# Neural-network predictions (not first-principles results)

CaGe$_{9}$Mo$_{13}$ [#187] by ML-r2SCAN meta-GGA => imaginary part of the dielectric constant due to interband transitions at 1 eV 44
Cr$_{2}$Ga$_{3}$V$_{3}$ [#44] by ML-r2SCAN meta-GGA => imaginary part of the dielectric constant due to interband transitions at 1 eV 26